Values estimated by a neural network for possibly hypothetical materials (not calculations)

C18H12IN2O2Rh in P-1 / ML-r2SCAN+rVV10 shifted to the HSE06 gap / estimated energy difference ΔE (absorption onset minus band gap): 0.054 eV
Au₄CsKRb₂ in R3̄m, #166 / ML-r2SCAN shifted to the HSE06 gap / estimated energy difference ΔE (absorption onset minus band gap): 1.120 eV
Rb2MnW3O11 in P-1 / ML-r2SCAN+U shifted to the HSE06 gap / estimated energy difference ΔE (absorption onset minus band gap): 0.069 eV
AlRb₃S₆ScY in P1̄, #2 / ML-r2SCAN+rVV10 shifted to the HSE06 gap / estimated energy difference ΔE (absorption onset minus band gap): 0.351 eV
Ca₂MgMoO₁₁V₂ in I4/m, #87 / ML-r2SCAN shifted to the HSE06 gap / estimated energy difference ΔE (absorption onset minus band gap): 0.109 eV
Lu2Pa3BiCl24 in C2/m / ML-r2SCAN shifted to the HSE06 gap / estimated energy difference ΔE (absorption onset minus band gap): 0.190 eV
BiNaO₈SeW in I4̄, #82 / ML-r2SCAN shifted to the HSE06 gap / estimated energy difference ΔE (absorption onset minus band gap): 0.200 eV
Cl₆Li₂Tc in I4/mmm, #139 / ML-r2SCAN+U+rVV10 shifted to the HSE06 gap / estimated energy difference ΔE (absorption onset minus band gap): 0.212 eV
Cd₁₄Ge₉MgO₄₇Ru₇ in P1̄, #2 / ML-r2SCAN shifted to the HSE06 gap / estimated energy difference ΔE (absorption onset minus band gap): 0.094 eV
Ag6TaNbS8 in P-4m2 / ML-r2SCAN+rVV10 shifted to the HSE06 gap / estimated energy difference ΔE (absorption onset minus band gap): 0.511 eV
As₂BaHfO₈ in P3̄, #147 / ML-r2SCAN shifted to the HSE06 gap / estimated energy difference ΔE (absorption onset minus band gap): 0.392 eV
GaI₆Rb₂V in C2/m, #12 / ML-r2SCAN+U+rVV10 shifted to the HSE06 gap / estimated energy difference ΔE (absorption onset minus band gap): 0.095 eV
AsGeO₆Tl in P321, #150 / ML-r2SCAN shifted to the HSE06 gap / estimated energy difference ΔE (absorption onset minus band gap): 0.485 eV
Bi₂In₂OS₄Se in P1̄, #2 / ML-r2SCAN shifted to the HSE06 gap with spin–orbit coupling / estimated energy difference ΔE (absorption onset minus band gap): 0.143 eV
Rb2InCrF6 in Fm-3m / ML-r2SCAN+U shifted to the HSE06 gap / estimated energy difference ΔE (absorption onset minus band gap): 0.080 eV
Ag₃BrI₂ in Immm, #71 / ML-r2SCAN+rVV10 shifted to the HSE06 gap / estimated energy difference ΔE (absorption onset minus band gap): 0.640 eV